DyPdCa (No. 189) / ML-r²SCAN / transverse elastic wave velocity v_t: 1.44 km/s